Machine-learning estimates, not calculations

Q: What does surrogate r2SCAN+rVV10 give for LaSn₃(100) (Pm-3m) on La(100) (Fm-3m)?
A: The work of separation W_sep is 2.33 J m⁻².